Machine-learning estimates, not calculations

estimated r2SCAN+rVV10 run on TaN(10-10) [P-62m] on a Tl2PtCl6(111) substrate (remark: this method failed a lab check: work of separation) finished: interfacial work of separation = 2 J m-2